Predictions of a model fitted to DFT for known or invented materials (not first-principles results)

With ML-r²SCAN+rVV10 shifted to the HSE06 gap, we obtain for AgB2AsO6 in C2/c, monoclinic a static refractive index n(0) of 1.8.

With ML-r²SCAN shifted to the HSE06 gap, we obtain for CsNaLiSb in P21/m, monoclinic a static refractive index n(0) of 2.6.

Calculations on ScSbO4 in I-4m2 with ML-r²SCAN shifted to the HSE06 gap yield a static refractive index n(0) of 1.9.

With ML-r²SCAN+rVV10 shifted to the HSE06 gap, we obtain for K4Re6(CN)4S9 in P-1, triclinic a static refractive index n(0) of 2.5.

With ML-r²SCAN shifted to the HSE06 gap, we obtain for CsClF2 in P63/mmc a static refractive index n(0) of 1.58.

Calculations on PrCuO3 in Imma, orthorhombic with ML-r²SCAN+U shifted to the HSE06 gap yield a static refractive index n(0) of 3.1.

Calculations on La2PCl2F in Ibam, orthorhombic with ML-r²SCAN shifted to the HSE06 gap yield a static refractive index n(0) of 2.4.

Calculations on Rh2GeS5 in P-62m, hexagonal with ML-r²SCAN+rVV10 shifted to the HSE06 gap yield a static refractive index n(0) of 3.2.